Estimated by a model fitted to DFT

| Formula | Symmetry | Case | Functional | Binding energy of the +1 complex [eV] |
|---|---|---|---|---|
| wurtzite GaN | P63mc | Cu_i interstitial beside tungsten substituting for gallium | ML-estimated HSE06 | 0.84 |